Surrogate-model predictions

With ML-HSE06, we obtain for Mn on Hf's site next to interstitial Co in monoclinic HfO2 (P21/c) (remark: shallow levels aren't counted) an energy of the 0/-1 transition above the valence band top of 3.34 eV.